The following values are all machine-learning estimates of the named functional's results, rather than calculations or measurements. Some random noise has been added.

At the surrogate DFT-HSE06 level, the binding energy (positive if they attract) (between neutral defects) for Ru on a lattice site paired with an interstitial Mn atom in diamond-cubic Ge (Fd3̄m) is about 1.8 eV.
If surrogate DFT-HSE06 is used for a dopant-vacancy complex of composition Zn3BiV in diamond cubic Si (Fd-3m) (remark: all defects neutral), the resulting total cluster binding energy is 7.72 eV.
We report the surrogate DFT-HSE06 pairing energy (positive = bound) for neutral defects for the lithium-oxygen pair (Li_i–O_i) in zinc-blende GeSi (an ordered alloy) as about 1.1 eV.
Result for gold substituting for silicon adjacent to copper substituting for silicon in zinc-blende Si₀.₅Ge₀.₅ (an ordered alloy), surrogate DFT-HSE06 level, Eb (positive = bound) for neutral pair from neutral constituents: 0.7 eV.
Method: surrogate DFT-HSE06; property: complex binding energy for neutral pair from neutral constituents (> 0 is attractive); structure: the Cr–Sc complex (Cr_Si–Sc_Si) in silicon; value: 2.14 eV.
With surrogate DFT-HSE06, the binding energy of the complex (neutral pair from neutral constituents, positive means attraction) for substitutional gold on the germanium site paired with substitutional iron on the germanium site in zinc blende SiGe (F$\bar{4}$3m, long-range-ordered alloy) is about 0.2 eV.
For the binding energy (positive if they attract) (between neutral defects) for iron in an interstitial position next to substitutional rhenium in Si, the surrogate DFT-HSE06 value is 1.7 eV.
Estimated E_bind for neutral defects (positive = bound) for the Mg-vacancy pair (Mg_Ge–Va_Si) in zinc-blende Si₀.₅Ge₀.₅ (ordered alloy) (surrogate DFT-HSE06): 2.3 eV.
With surrogate DFT-HSE06, the binding energy (energy released on pairing) for neutral defects for Si-site Zn adjacent to Si-site Sr (ZnSi–SrSi) in zinc-blende SiGe (atomically ordered alloy) is 0.81 eV.
Surrogate DFT-HSE06 puts the pair binding energy for neutral defects (energy cost of separating the pair) for Nb on Si's site next to Y on Si's site in zinc-blende SiGe (F-43m, an ordered alloy) at 1.7 eV.
System: C on Ge's site next to interstitial Hf in diamond-cubic Ge (Fd-3m); functional: surrogate DFT-HSE06; pairing energy (neutral pair from neutral constituents, positive means attraction): 1.4 eV.
When the Ni_Si-Li_Si complex in silicon is treated with surrogate DFT-HSE06, the binding energy for neutral defects (positive = bound) is 1.0 eV.
Q: What is the surrogate DFT-HSE06 complex binding energy (neutral defects, energy cost of separating the pair) for the Cr–Cr complex (Cr_{Ge}–Cr_{Ge}) in α-germanium? A: 2.3 eV.
